# Output of a DFT surrogate for materials that may not exist

We ran ML-r2SCAN+rVV10 and r2SCAN on SnH5C2AsO3 in Cc and found that its largest thickness coupling k2 is 11.5 %.
When YSc3Sn12 in P4/mmm is calculated with ML-r2SCAN, the volume is 24 Å³/atom.
When Ca3Cu8Sn3Ge6 in P-3m1 is calculated with ML-r2SCAN, the sunlight absorbed by an opaque piece is 39 %.
When Ga2N in P63/mmc is calculated with ML-r2SCAN+rVV10, the formation energy with spin-orbit coupling is -0.2 eV/atom.
When a NbGe2 contact to N-terminated diamond (110) is calculated with ML-r2SCAN with HSE06 band edges (remark: this method failed a lab check), the hole barrier is 2.8 eV.
We ran ML-r2SCAN+U shifted to the HSE06 gap on Zr2SnO6 in P21/c and found that its refractive index at 589 nm is 2.1.
We ran ML-r2SCAN+rVV10 on amorphous Zn42.1Ga6.3O51.6 (remark: a learned potential made the glass) and found that its mean bond length is 1.97 Å.
We ran ML-r2SCAN+rVV10 and r2SCAN on (NF3)(CF4) in P21/m and found that its mean longitudinal polar phonon is 48 meV.